# Learned estimates of DFT results for known or invented materials

Calculations on the CuZn(110)/NaF(110) interface with ML-r2SCAN+rVV10 with HSE06 band edges yield a Schottky barrier Φn of 3.37 eV.
With ML-r2SCAN+rVV10 with HSE06 band edges, we obtain for Pd(111) on GaN(11−20) (wurtzite structure) a Schottky barrier Φn of 1.61 eV.
With ML-r2SCAN+rVV10 with HSE06 band edges, we obtain for the Pb(111)/LiNbO3(11−20) interface a Schottky barrier Φn of 0.63 eV.
With ML-r2SCAN+rVV10 with HSE06 band edges, we obtain for Ga(010) on MgWO4(010) (wolframite structure) a Schottky barrier Φn of 0.85 eV.
Calculations on the CuPd(110)/LiCl(110) interface with ML-r2SCAN+rVV10 with HSE06 band edges yield a Schottky barrier Φn of 4.09 eV.
With ML-r2SCAN+rVV10 with HSE06 band edges, we obtain for the Pb(111)/SrF2(111) interface a Schottky barrier Φn of 3.40 eV.
Calculations on the AgMg(110)/polar orthorhombic hafnia-structured ZrO2(100) interface with ML-r2SCAN+rVV10 with HSE06 band edges yield a Schottky barrier Φn of 1.00 eV.
Calculations on the Bi(0001)/MgO(001) interface with ML-r2SCAN+rVV10 with HSE06 band edges yield a Schottky barrier Φn of 4.19 eV.
Calculations on the NiAl(110)/LaInO3(010) interface with ML-r2SCAN+rVV10 with HSE06 band edges yield a Schottky barrier Φn of 1.55 eV.
Calculations on Fe(110) on LiNbO3(11−20) (lithium niobate structure) with ML-r2SCAN+rVV10 with HSE06 band edges yield a Schottky barrier Φn of 0.94 eV.
Calculations on Pd(111) on LiAlO2(100) (γ-LiAlO2 structure) with ML-r2SCAN+rVV10 with HSE06 band edges yield a Schottky barrier Φn of 2.93 eV.
Calculations on Al(111) on KMgF3(110) (cubic perovskite structure) with ML-r2SCAN+rVV10 with HSE06 band edges yield a Schottky barrier Φn of 2.50 eV.
With ML-r2SCAN+rVV10 with HSE06 band edges, we obtain for NiAl(110) on NaCl(110) (rock salt structure) a Schottky barrier Φn of 3.05 eV.
Calculations on Tl(0001) on WO3(010) (monoclinic tungsten trioxide structure) with ML-r2SCAN+rVV10 with HSE06 band edges yield a Schottky barrier Φn of 0.07 eV.
Calculations on the Sn(100)/Si2N2O(010) interface with ML-r2SCAN+rVV10 with HSE06 band edges yield a Schottky barrier Φn of 4.26 eV.
With ML-r2SCAN+rVV10 with HSE06 band edges, we obtain for the Ir(111)/KCl(110) interface a Schottky barrier Φn of 3.27 eV.
Calculations on the Cu(001)/KBr(001) interface with ML-r2SCAN+rVV10 with HSE06 band edges yield a Schottky barrier Φn of 2.13 eV.
With ML-r2SCAN+rVV10 with HSE06 band edges, we obtain for Ti(0001) on TiO2-ended BaTiO3(001) (cubic perovskite structure) a Schottky barrier Φn of -0.11 eV.
Calculations on the Nb(110)/Y2Si2O7(110) interface with ML-r2SCAN+rVV10 with HSE06 band edges yield a Schottky barrier Φn of 1.79 eV.
With ML-r2SCAN+rVV10 with HSE06 band edges, we obtain for Cr(110) on LaOCl(001) (matlockite structure) a Schottky barrier Φn of 1.39 eV.
Calculations on Ni(111) on BeO(11−20) (wurtzite structure) with ML-r2SCAN+rVV10 with HSE06 band edges yield a Schottky barrier Φn of 5.23 eV.
With ML-r2SCAN+rVV10 with HSE06 band edges, we obtain for the Tl(0001)/ZnF2(110) interface a Schottky barrier Φn of 0.62 eV.
With ML-r2SCAN+rVV10 with HSE06 band edges, we obtain for the Cu(001)/CdF2(110) interface a Schottky barrier Φn of 0.69 eV.
With ML-r2SCAN+rVV10 with HSE06 band edges, we obtain for the TiN(001)/LiYF4(112) interface a Schottky barrier Φn of 2.67 eV.